# ML estimates for materials that may not exist

ML-r2SCAN+rVV10 with HSE06 band edges run on ML WSe₂ contacted by Cu(111) (remark: this method failed a lab check) finished: Ec − EF at the interface = 0.65 eV
ML-r2SCAN+rVV10 run on monoclinic Ag₂S₂O₇ (space group C2/c) finished: conduction-band effective mass = 0.52 m₀
an ML model of the study of a defect (r2SCAN+rVV10, against HSE06's band edges) run on tetragonal indium gallium aluminum arsenide InGa₂AlAs₄ (space group I4̄2m), Luᵢ (remark: further charges may be stable) finished: mid-gap defect formation energy in the most favourable chemical-potential limit = 3.40 eV
ML-r²SCAN run on monoclinic sodium zirconium oxide Na₂ZrO₃ (space group C2/c), (1 3 1)-oriented surface finished: surface energy σ = 0.77 J/m²
ML-r2SCAN+rVV10 run on ML WS₂ contacted by In(101) finished: unrelaxed interfacial cleavage energy = 0.40 J/m²
ML-r2SCAN+rVV10 run on tetragonal potassium strontium bismuth iodide KSr₂BiI₂ (space group P4/mmm), neutral V(I), I-rich growth conditions finished: defect formation energy = 3.74 eV
ML-r2SCAN with HSE06 band edges run on film of ScCo on 4H-SiC(0001̄) (remark: this method failed a lab check) finished: Ec − EF at the interface = 1.64 eV
ML-r²SCAN run on rhombohedral barium niobium oxide Ba₂Nb₂O₇ (space group R3) finished: conduction-band effective mass = 2.20 m₀
ML-HSE06 run on a-Si–Sb–Te–Se (35 at.% Si, 12 at.% Sb, 8 at.% Te and 45 at.% Se) (remark: a learned potential made the glass) finished: predicted band gap Eg excluding band-tail states = 2.16 eV
ML-HSE06 run on triclinic Ru₆Sn₂Mg₅Ca₂O₂₃ (space group P1̄), (0 1 0)-oriented surface, from the bulk band edges finished: ionization energy = 5.69 eV
ML-r2SCAN with HSE06 band edges run on InAlN2 (space group P3m1), C on N's site (remark: further charges may be stable) finished: (0/1+) donor level above the valence band = 0.41 eV
ML-r2SCAN+rVV10 run on TiN(001)/FeB-structured TiB(101) interface (remark: this method failed a lab check) finished: interfacial work of separation = 2.55 J/m²
ML-r²SCAN run on monoclinic Sn₂Ba₂AsP₃ (space group Cm), (1 0 1̄)-oriented surface finished: ionization energy = 4.01 eV
ML-r2SCAN+rVV10 run on P-4m2 Ga2AsP(100) [zincblende (110)] on R-3 BaSnF6(11-20) (remark: this method failed a lab check) finished: interfacial work of separation = 0.41 J/m²
ML-r²SCAN run on monoclinic Pt-Sn-Bi compound Pt₈Sn₂Bi (space group Cm) finished: bare plasma frequency ωpl = 3.23 eV
ML-HSE06 run on Tl2NpCl5 (space group Pnma), (100) surface, from the bulk band edges finished: ionization energy = 5.86 eV
ML-r²SCAN run on cubic lithium rhodium zinc silicide LiRhZnSi (space group F4̄3m), (1 1 0)-oriented surface finished: surface energy σ = 1.09 J/m²
ML-r²SCAN run on La3Ni7As4 (space group C2/m) finished: E_form = -0.71 eV per atom
ML-r²SCAN run on orthorhombic Ba-Sn-Pd-Au compound Ba₁₅Sn₂Pd₄Au₁₅ (space group Pmma) finished: predicted VBM–CBM gap = 0.00 eV
ML-r2SCAN+rVV10 run on KScSe2 (space group P63/mmc), (0001) surface finished: surface energy σ = 0.64 J/m²
ML-r2SCAN+rVV10 run on Cd(0001) on TaN(10−11) (ε-TaN structure) (remark: this method failed a lab check) finished: interfacial work of separation = 1.62 J/m²
ML-r²SCAN run on Ti2Be23Si6N26 (space group P-3m1) finished: average linear thermal expansivity at T = 300 K = 5.4 ppm/K
ML-r²SCAN run on tetragonal Ti-Cu-Ga compound Ti₄CuGa₁₁ (space group I4/mmm), (0 0 1)-oriented surface finished: surface energy σ = 1.33 J/m²
an ML model of the study of adsorption in HSE06+D4 (starting from r2SCAN's structures) run on tetragonal Zr-Cu compound Zr₂Cu (space group I4/mmm), (1 1 0)-oriented surface finished: HSE06-D4 adsorption energy of CH₃ = -0.39 eV